Machine-learning estimates, not calculations

Calculations on Y substituting Zn and migrating via a Zn vacancy with charge -1 in ZnS (zinc-blende) with ML-predicted HSE06 yield an activation energy for migration of 1.59 eV.
Calculations on Se on O moving with a neighbouring V_O, q = +2 in Al2O3 (corundum) with ML-estimated r2SCAN yield a diffusion barrier of 2.72 eV.
With ML-predicted r2SCAN, we obtain for In_C bound to a nearest-neighbour C vacancy [-1] in 3C-SiC a migration energy of 6.04 eV.
With estimated r2SCAN, we obtain for Ni_int^+2 in InP (zinc-blende) a long-range migration barrier of 0.84 eV.
With ML-estimated HSE06, we obtain for the 0 state of diffusing Pd interstitials in WSe2 (bulk 2H) a migration barrier of 1.01 eV.
Calculations on the 0 state of vacancy-mediated Ge_Ca (V_Ca partner) in CaF2 (space group Fm-3m) (fluorite-type) with estimated r2SCAN yield a long-range migration barrier of 2.02 eV.
With surrogate r2SCAN, we obtain for Fe_i(+3) in ZrO2 (space group P42/nmc) (tetragonal) a migration energy of 1.93 eV.
Calculations on Br on interstitial sites, q = -1 in zinc-blende GaSb with ML-estimated r2SCAN yield a migration energy of 0.91 eV.
Calculations on interstitial P carrying total charge +3 in GeO2 (α-quartz) with ML-predicted HSE06 yield a migration barrier of 1.63 eV.
Calculations on interstitially diffusing H in charge state -1 in zinc-blende ZnTe with ML-r2SCAN yield a migration energy of 0.85 eV.
Calculations on Ba on interstitial sites, q = +2 in SiGe (ordered zinc-blende) with surrogate r2SCAN yield a rate-limiting migration barrier of 1.46 eV.
With ML-HSE06, we obtain for H interstitial in charge state -1 in In0.5Ga0.5As, with In and Ga in alternate (001) planes (the real alloy is mostly random) a migration energy of 0.75 eV.
Calculations on the -1 state of Re_Mg–V_Mg pair in MgO (rock-salt) with ML-predicted HSE06 yield a migration barrier of 3.02 eV.
Calculations on mobile interstitial In, q = +1 in Y3Al5O12 (garnet) with ML-r2SCAN yield a hopping barrier for long-range diffusion of 0.82 eV.
Calculations on N migration by the vacancy mechanism in NiSi (space group Pnma) (orthorhombic, on Ni's site, paired with a vacancy of Ni) with ML-estimated r2SCAN yield a diffusion barrier of 2.25 eV.